Surrogate-model predictions

| formula | method | remark | work of separation [J/m2] |
|---|---|---|---|
| Pm-3m BaNbO3(100) on Pm-3m SrHg(111) | ML-r2SCAN+rVV10 | - | 1.36 |
| face-centered cubic Rh(110) on an orthorhombic La₃TaO₇(001) substrate | ML-r2SCAN+rVV10 | this method failed a lab check: work of separation | 2.18 |
| cubic VN(100) on an orthorhombic BaZnF₄(010) substrate | ML-r2SCAN+rVV10 | this method failed a lab check: work of separation | 0.7 |
| I4mm Pb2ZrTiO6(110) [perovskite (100)] on Pnma CsPbBr3(010) | ML-r2SCAN+rVV10 | - | 0.94 |
| P63/mmc Tc(0001) on Fm-3m CdF2(111) | ML-r2SCAN+rVV10 | this method failed a lab check: work of separation | 1.15 |
| post-perovskite CaPtO₃(010) on a cubic PbS(111) substrate | ML-r2SCAN+rVV10 | - | 2.31 |
| cubic CdTe(100) on a cubic Na₂Se(110) substrate | ML-r2SCAN+rVV10 | - | 0.46 |
| CuPd(110) coating on NaF(110) (rock salt structure) | ML-r2SCAN+rVV10 | this method failed a lab check: a work of adhesion's change between two substrates | 0.66 |
| pyrite-type PdAs₂(100) on a cubic HoTe(100) substrate | ML-r2SCAN+rVV10 | - | 1.56 |
| F-43m CdSe(100) on P63/mmc Na3As(0001) | ML-r2SCAN+rVV10 | - | 1 |
| hexagonal Ru(0001) on a face-centered cubic Pb(100) substrate | ML-r2SCAN+rVV10 | - | 2.33 |
| NaCl-type TbAs(100) on an A15 Nb₃Te(100) substrate | ML-r2SCAN+rVV10 | - | 2.11 |
| cubic CoSi(110) on an α-Al(100) substrate | ML-r2SCAN+rVV10 | - | 2.4 |
| cubic ScPt(110) on an orthorhombic Sb₂S₃(100) substrate | ML-r2SCAN+rVV10 | this method failed a lab check: work of separation | 1.85 |
| face-centered cubic Ag(111) on a trigonal Nd₂O₂Se(0001) substrate | ML-r2SCAN+rVV10 | this method failed a lab check: work of separation | 0.83 |
| cubic CoAl(110) on a cubic MgAl₂O₄(110) substrate | ML-r2SCAN+rVV10 | this method failed a lab check: work of separation | 1.37 |